Formula	Symmetry	Method	Minimum principal-axis bare plasma energy ħω_p,min [eV]
EuGa2Al4	Cmmm, No. 65	ML-r2SCAN	4.2
Sn2MgAl3	R-3m, No. 166	ML-r2SCAN	7.4
La5NiSi2	Pbam, No. 55	ML-r2SCAN	1.5
Sc2PtAl3	P3m1	ML-r2SCAN	2.6